PbZrO3/SrHf0.75Sn0.25O3 on PbSn0.5Ti0.5O3(001) | an ML model of a dielectric-dependent hybrid + spin-orbit coupling (remark: this method failed a lab check) | hole barrier from the first layer into the second 1.4 eV